Estimated by a model fitted to DFT

Cmcm InI(010) on Pnnm CaCl2(100) was studied in ML-r2SCAN+rVV10, where its work of separation equals 0.15 J/m². ZrAl₃ (001) (I4/mmm) on YPd₃ (110) (Pm-3m) was studied in ML-r2SCAN+rVV10, where its work of separation equals 3.94 J/m². Within ML-r2SCAN+rVV10, Au(111) on NbO(110) (niobium monoxide structure) (remark: this method has passed no lab check, and failed one on pairs that react) is found to have a work of separation of 2.5 J/m². YNi₂ (110) (Fd-3m) on B (11-20) (R-3m) was studied in ML-r2SCAN+rVV10 (remark: this method failed a lab check: work of separation), where its work of separation equals 4.73 J/m². Au (110) (Fm-3m) on Co₂Si (101) (Pnma) was studied in ML-r2SCAN+rVV10, where its work of separation equals 3.06 J/m². ZnO (0001)A (P6₃mc) on NaRhO₂ (0001) (R-3m) was studied in ML-r2SCAN+rVV10, where its work of separation equals 1.57 J/m². SnO₂ (100) covered by Ir (111) was studied in ML-r2SCAN+rVV10 (remark: this method failed a lab check: a work of adhesion's change between two substrates), where its work of separation equals 1.58 J/m². Within ML-r2SCAN+rVV10, Pn-3m SiC2N4(100) on Pm-3m Ca3PN(100) is found to have a work of separation of 1.1 J/m². Within ML-r2SCAN+rVV10, Co₂B (101) (I4/mcm) on FePt (100) (P4/mmm) is found to have a work of separation of 3.62 J/m². Within ML-r2SCAN+rVV10, AlInN₂ (010) (Pmc2₁) [wurtzite (10-10)] on CsN₃ (101) (I4/mcm) is found to have a work of separation of 0.67 J/m². WSi₂ (001) (I4/mmm) on ZnIn₂Se₄ (100) (I-4) was studied in ML-r2SCAN+rVV10 (remark: this method failed a lab check: work of separation), where its work of separation equals 0.94 J/m². β-silicon nitride-type Si₃N₄ (0001) covered by Ir (001) was studied in ML-r2SCAN+rVV10 (remark: this method failed its lab check), where its work of separation equals 2.8 J/m². Ti₂O (10-10) (P-3m1) on CuInO₂ (01-12) (R-3m) was studied in ML-r2SCAN+rVV10 (remark: this method failed a lab check: work of separation), where its work of separation equals 4.15 J/m². CaZn₂As₂ (0001) (P-3m1) on AlAs (111)A (F-43m) was studied in ML-r2SCAN+rVV10, where its work of separation equals 1.26 J/m². Within ML-r2SCAN+rVV10, CaTi₂O₄ (010) (Cmcm) on PtS (110) (P4₂/mmc) (remark: this method failed a lab check: work of separation) is found to have a work of separation of 1.93 J/m². Within ML-r2SCAN+rVV10, P-62m SrP(10-10) on R-3m CaUO4(01-12) is found to have a work of separation of 1.56 J/m². Fm-3m VH2(111) on R-3m KLaO2(10-14) was studied in ML-r2SCAN+rVV10 (remark: this method failed a lab check: work of separation), where its work of separation equals 0.61 J/m². Within ML-r2SCAN+rVV10, Zr₅Ge₃ (0001) (P6₃/mcm) on SnSe (100) (Pnma) (remark: this method failed a lab check: work of separation) is found to have a work of separation of 2.16 J/m². Within ML-r2SCAN+rVV10, PtSb (10-11) (P6₃/mmc) on Cu₂ZnSiTe₄ (001) (I-42m) (remark: this method failed a lab check: work of separation) is found to have a work of separation of 1.18 J/m². InTaO₄ (−111) covered by Fe (110) was studied in ML-r2SCAN+rVV10 (remark: this method failed a lab check: a work of adhesion's change between two substrates), where its work of separation equals 1.72 J/m². TiN (100) (Fm-3m) on NaInSe₂ (01-12) (R-3m) was studied in ML-r2SCAN+rVV10 (remark: this method failed a lab check: work of separation), where its work of separation equals 0.54 J/m². Within ML-r2SCAN+rVV10, Pm-3m LiTl(110) on Imm2 Cu2SnTe3(010) is found to have a work of separation of 0.87 J/m². NbAu₂ (11-20) (P6/mmm) on YH₂ (111) (Fm-3m) was studied in ML-r2SCAN+rVV10, where its work of separation equals 2.49 J/m². Within ML-r2SCAN+rVV10, SrO (001) covered by Au (001) (remark: this method failed a lab check: a work of adhesion's change between two substrates) is found to have a work of separation of 0.92 J/m².